Surrogate-model predictions

- Pmmn RuB2(001) on C2/m TaSb2(001): surrogate r²SCAN+rVV10 interface separation energy 3.75 J/m^2
- cubic PdSb2(100)/orthorhombic BaPd(010) junction: surrogate r²SCAN+rVV10 interface separation energy 1.72 J/m^2
- tetragonal Pt2Si(112)/hexagonal MoN(10-10) junction: surrogate r²SCAN+rVV10 interface separation energy 2.66 J/m^2
- orthorhombic Ti6Ge5(110)/monoclinic HfSe3(001) junction: surrogate r²SCAN+rVV10 (remark: this method failed a lab check: work of separation) interface separation energy 1.95 J/m^2
- Pm-3m HoHg(110) on Pm-3m ScPt(111): surrogate r²SCAN+rVV10 interface separation energy 2.68 J/m^2
- cubic LaRu2(111)/orthorhombic Mg2PN3(100) junction: surrogate r²SCAN+rVV10 (remark: this method failed a lab check: work of separation) interface separation energy 1.62 J/m^2
- cubic NbRh3(110)/orthorhombic NiGe(101) junction: surrogate r²SCAN+rVV10 interface separation energy 4.11 J/m^2
- rhombohedral KNdS2(10-14)/tetragonal AlInP2(100) [zincblende (110)] junction: surrogate r²SCAN+rVV10 interface separation energy 0.64 J/m^2